Surrogate-model predictions

## quartz-type GeO2, B_Ge-Be_Ge pair
estimated HSE06 results
binding energy (positive if they attract) (B_Ge(-1) + Be_Ge(-2) → B_Ge–Be_Ge(-3)): -1.46 eV

## HfZrO4 [Pc], lithium replacing a zirconium atom beside hafnium substituting for zirconium, an ordered alloy
estimated HSE06 results
binding energy in the neutral charge state: 0.16 eV

## o-HfO2 [Pca21], tungsten on the hafnium site beside a Cd_Hf substitution
ML-HSE06 results
energy lowering upon pairing, Cd_Hf(-2) + W_Hf(+1) → Cd_Hf–W_Hf(-1): 0.58 eV

## C [Fd-3m], nearest-neighbor pair of an extra, interstitial Cl atom and substitutional O on the C sublattice
ML-predicted HSE06 results
binding energy (positive if they attract) (Fermi level at the valence band's top): 1.35 eV

## 4H-SiC, complex of a S atom occupying a C site and Zn in place of one C atom
ML-HSE06 results
binding energy of the pair in charge state +2: 0.47 eV

## m-ZrO2, interstitial F next to interstitial Fe
ML-estimated HSE06 results
pair binding energy (F_i(-1) + Fe_i(+3) → F_i–Fe_i(+2)): 1 eV

## wurtzite ZnO [P63mc], Li_i interstitial beside interstitial H
ML-HSE06 results
neutral-state association energy: -0.32 eV

## tetragonal SrTiO3 [I4/mcm], first-neighbour pair formed by substitutional Fe on the Ti site and Zr at a site normally held by Sr
ML-predicted HSE06 results
energy lowering upon pairing, Fe_Ti(-1) + Zr_Sr(+2) → Fe_Ti–Zr_Sr(+1): 0.11 eV

## alpha-quartz SiO2, 1NN complex of Na at an interstitial site with a vacancy on the O sublattice
ML-HSE06 results
binding energy for all-neutral constituents: 1.35 eV

## zinc-blende SiGe [F-43m], B on Ge's site next to Bi on Si's site, an ordered alloy
ML-HSE06 results
stabilization energy of the pair in B_Ge(-1) + Bi_Si(+1) → B_Ge–Bi_Si(0): 0.59 eV

## hexagonal GaN, substitutional P on the N sublattice beside Hf replacing a Ga atom
surrogate HSE06 results
neutral-state association energy: -0.22 eV

## CaF2 [Fm-3m], F_i defect immediately neighbouring Zn substituting for Ca
ML-estimated HSE06 results
stabilization energy of the pair in Zn_Ca(-2) + F_i(-1) → Zn_Ca–F_i(-3): -0.47 eV

## diamond cubic Si [Fd-3m], Be_Si-In_Si pair
ML-estimated HSE06 results
pair binding energy at total charge -1: 1.01 eV

## bixbyite In2O3 [Ia-3], single F atom replacing O with substitutional P on the In site as its nearest neighbour
ML-HSE06 results
neutral binding energy: 0.63 eV

## cubic BN, Mo_B-V_N complex
ML-HSE06 results
binding energy (positive if they attract) (Mo_B(0) + v_N(0) → Mo_B–v_N(0)): 5.51 eV

## β-Ga2O3, complex of an interstitial C atom and the Hf-on-Ga substitution at nearest-neighbour separation
ML-predicted HSE06 results
binding energy with the Fermi level at the host's own trapped hole's level: -0.86 eV

## α-BeO, nearest-neighbour pair of the Ca-on-Be substitution and one I atom in place of a host O atom
ML-HSE06 results
binding energy (positive if they attract) (Fermi level at the conduction band's bottom): 1.33 eV

## α-Al2O3, Mn_Al-Li_i pair
ML-predicted HSE06 results
binding energy of the pair in charge state +3: -0.69 eV

## crystalline InGaZnO4, with Ga and Zn ordered in rows, Sr_In-Ti_Ga pair
ML-predicted HSE06 results
Fermi-level-dependent binding energy at the conduction band's bottom: 0.4 eV

## ceria (CeO2), nearest-neighbour pair of Ta at a site normally held by Ce and the Sc_Ce substitutional defect
ML-estimated HSE06 results
neutral binding energy: 2.85 eV

## zinc-blende GaP, single Be atom replacing Ga in the first coordination shell of the Ga vacancy
estimated HSE06 results
binding energy for E_F pinned at the valence band's top: 0.8 eV

## zinc-blende ZnSe [F-43m], Y_Zn-O_i complex
surrogate HSE06 results
pair binding energy for a Fermi level at the conduction band's bottom: 0.33 eV

## B3 AlAs, first-neighbour pair formed by the C_As substitutional defect and substitutional Zr on the Al site
ML-predicted HSE06 results
binding energy (attraction positive) for C_As(-1) + Zr_Al(+1) → C_As–Zr_Al(0): 0.62 eV

## hexagonal La2O3, substitutional Mo on the La site paired with a single Na interstitial at nearest-neighbour distance
ML-HSE06 results
fixed-charge binding energy (q = +3): 0.14 eV